Rough figures, taken from calculations and perturbed at random.

Density functional theory with approximate r2SCAN meta-GGA puts the energy change on moving the impurity from bulk silicon to the interface for interstitial Na at the Si<sub>0.75</sub>Ge<sub>0.25</sub>/Si(110) interface (1.19×10¹⁴ cm⁻²) (remark: the alloy is an ordered stand-in) at about -0.1 eV.
With approximate HSE06 hybrid DFT, the energy change on moving the impurity from bulk germanium to the interface for interstitial Na at the GaAs/Ge(001) interface (1.55×10¹⁴ cm⁻²) is 0.0 eV.
Result for Si<sub>0.5</sub>Ge<sub>0.5</sub> on (001) Si with B substitution for either Ge or Si at the interface (0.84×10¹⁴ cm⁻²) (remark: the alloy is an ordered stand-in), approximate r2SCAN meta-GGA level, interfacial segregation energy relative to bulk Si<sub>0.5</sub>Ge<sub>0.5</sub>: 0.08 eV.
What does approximate r2SCAN meta-GGA give for the energy change on moving the impurity from bulk silicon to the interface of Si<sub>0.5</sub>Ge<sub>0.5</sub> on (111) Si with Pb substitution for either Ge or Si at the interface (0.65×10¹⁴ cm⁻²) (remark: the alloy is an ordered stand-in)? -0.04 eV.
Entry for the Ge/Si(110) heterostructure with an interfacial Ge or Si atom replaced by Pb (1.59×10¹⁴ cm⁻²): approximate r2SCAN meta-GGA energy change on moving the impurity from bulk germanium to the interface = 0.03 eV.
Density functional theory with approximate r2SCAN meta-GGA puts the interfacial segregation energy relative to bulk In<sub>0.5</sub>Ga<sub>0.5</sub>P for interstitial Cu at the In<sub>0.5</sub>Ga<sub>0.5</sub>P/GaAs(001) interface (1.56×10¹⁴ cm⁻²) at 0.01 eV.
Note that the approximate HSE06 hybrid DFT energy change on moving the impurity from bulk silicon to the interface for Pb in place of Ge or Si at the interface of Si on Si0.75Ge0.25(001) (1.66×10¹⁴ per cm²) (remark: the alloy is an ordered stand-in) is 0.0 eV.
For reference, the approximate r2SCAN meta-GGA energy change on moving the impurity from bulk silicon to the interface for Te in place of Ge or Si at the interface of Si on Si0.75Ge0.25(001) (1.66×10¹⁴ per cm²) (remark: the alloy is an ordered stand-in) is about 0.10 eV.
With the approximate r2SCAN meta-GGA functional, the energy change on moving the impurity from bulk silicon to the interface for Si<sub>0.5</sub>Ge<sub>0.5</sub> on (110) Si with Tl substitution for either Ge or Si at the interface (1.19×10¹⁴ cm⁻²) (remark: the alloy is an ordered stand-in) works out to about -0.18 eV.
Property: interfacial segregation energy relative to bulk Si<sub>0.75</sub>Ge<sub>0.25</sub>; system: interstitial Na at the Si<sub>0.75</sub>Ge<sub>0.25</sub>/Si(110) interface (1.19×10¹⁴ cm⁻²) (remark: the alloy is an ordered stand-in); approximate HSE06 hybrid DFT value: 0.1 eV.
Q: What is the approximate HSE06 hybrid DFT interfacial segregation energy relative to bulk In<sub>0.5</sub>Al<sub>0.5</sub>As for carbon substituted for arsenic or phosphorus at the interface between In<sub>0.5</sub>Al<sub>0.5</sub>As and the InP(001) substrate (1.43×10¹⁴ cm⁻²)? A: 0.16 eV.
According to approximate r2SCAN meta-GGA, the interfacial segregation energy relative to bulk In<sub>0.5</sub>Ga<sub>0.5</sub>As for tin substituted for gallium or indium at the interface between In<sub>0.5</sub>Ga<sub>0.5</sub>As and the InP(001) substrate (0.72×10¹⁴ cm⁻²) equals about 0.03 eV.
This section concerns Mg in place of Al or Ga at the interface of Al0.5Ga0.5As on GaAs(001) (0.78×10¹⁴ per cm²), whose interfacial segregation energy relative to bulk Al<sub>0.5</sub>Ga<sub>0.5</sub>As in approximate r2SCAN meta-GGA is about -0.03 eV.
